A (0 0 1) slab of K2BeSiSe4 (space group Fddd, No. 70) was studied in ML-r2SCAN+rVV10, where its γ_surf equals 0.2 J m⁻².
ordered K0.5Li0.5VMoO6 (space group Cm, No. 8) was studied in ML-r2SCAN, where its high-frequency dielectric constant ε∞ (r2SCAN) equals 4.3.
Within ML-r2SCAN, NdYSc2O6 (space group R3) is found to have a G of 72 GPa.
Within ML-r2SCAN, V and Rh on each other's sites in MgVRh2 (space group P4/mmm) (charge: 0) is found to have a close anti-site pair energy of 1.2 eV.
Within ML-r2SCAN, a (1 1 0) slab of NbScN2 (space group P4/mmm, No. 123) is found to have a r²SCAN adsorption energy of O of -1.2 eV.
beryllium in copper at 650 K was studied in ML-r2SCAN, where its free energy of grain boundary segregation equals -0.4 eV.
Within ML-r2SCAN+rVV10, a-Al2O3-HfO2-TiO2 (molar ratio 47.1:29.4:23.5) (remark: a learned potential made the glass) is found to have a formation energy E_f of -3.4 eV/atom.
AcRhO3 (space group R-3) was studied in ML-HSE06, where its E_f equals -2.1 eV/atom.
Within ML-r2SCAN, P in Ti at 750 K is found to have a free energy of grain boundary segregation of -0.7 eV.
SrFeSbO6 (space group P312, No. 149) was studied in ML-r2SCAN, where its high-frequency dielectric constant equals 5.0.
a RbF(100)/Na2Se(110) stack, coincidence cell 3 was studied in ML-r2SCAN+rVV10 with HSE06 band edges, where its Ev(RbF) - Ev(Na2Se) equals -4.0 eV.
Ac2HfN2O2 (space group I4/mmm) was studied in ML-HSE06, where its estimated bandgap energy equals 2.0 eV.
PdCu5Zn6 (space group P-3m1, No. 164) was studied in ML-r2SCAN, where its bulk elastic modulus equals 139 GPa.
Within ML-r2SCAN, the ErBi/InAlAs2(001) contact is found to have an interface energy of -0.1 J m⁻².
Within ML-HSE06, Cu2CdSiSe3S (space group Cm) (remark: without LO-TO splitting) is found to have a highest Γ-point phonon frequency of 476 cm-1.
Within ML-r2SCAN+rVV10 with HSE06 band edges, Immm Nb3B4(001) on F-43m GaAs(111)B (remark: this method failed a lab check) is found to have a barrier height ΦBn of 0.8 eV.
The (10-10) surface of Ti3Ni2In3 (space group P-62m) was studied in ML-BEEF-vdW, on RPBE's structures, where its OH adsorption energy (BEEF-vdW) equals -1.9 eV.
Within ML-r2SCAN, SrCd2V2O8 (space group P-3, No. 147) (for T = 300 K) is found to have an isotopically pure lattice thermal conductivity of 1.3 W/m·K.
Within ML-r2SCAN, RhHf3S6 (space group R-3, No. 148) is found to have an E_f of -1.6 eV/atom.
Within ML-r2SCAN+rVV10, La2PdTe3 (space group Pnma, No. 62) is found to have a mh of 0.6 m0.
Al(SbO4)F (space group P-1, No. 2) was studied in ML-r2SCAN+U, where its bulk elastic modulus equals 135 GPa.
a Ti(10-11)/TiN(100) junction was studied in ML-r2SCAN+rVV10 (remark: this method failed a lab check), where its ideal work of separation equals 3.8 J m⁻².
ordered Sr6Ta0.5Nb1.5O11 (space group P-421m, No. 113) was studied in ML-r2SCAN (remark: without LO-TO splitting), where its highest Γ-point phonon frequency equals 816 cm-1.
Within ML-r2SCAN+rVV10, Ga3PSe3 (space group C2221, No. 20) is found to have an E_f of -0.6 eV/atom.
Within ML-r2SCAN and r2SCAN+rVV10, Ag3NbSe4 (space group P-43m) is found to have a static relative permittivity of 5.8.
Within ML-r2SCAN+D4, Rh3Te2 (space group C2/m) is found to have a G of 52 GPa.
Within ML-r2SCAN, a crystalline RhTa electrode on HfO2 (remark: a learned potential made the glass) is found to have a W_sep (unrelaxed) of 3.4 J m⁻².
Within ML-r2SCAN+rVV10, monolayer SnS on As(01-12) is found to have a Wad (unrelaxed) of 0.4 J m⁻².
Cd(0001) on a Sr-ended SrHfO3(010) substrate was studied in ML-r2SCAN+rVV10 with HSE06 band edges, where its barrier height ΦBn equals 2.7 eV.
Tungsten vacancy migration in AgSn8W7O32 (space group P1, No. 1) (ion charge: 2, path: the easiest) was studied in ML-r2SCAN on a learned potential's paths, where its diffusion energy barrier equals 2.7 eV.
A (1112) slab of AgW2Zn9 (space group I4/mmm, No. 139) was studied in an ML model of the study of adsorption in HSE06+D4 (starting from r2SCAN's structures), where its energy of adsorption of CH3 from the D4-corrected HSE06 hybrid functional equals 0.2 eV.
Within ML-HSE06, a-Se65Sb19Si16 (remark: a learned potential made the glass) is found to have an estimated band gap excluding tail states of 2.4 eV.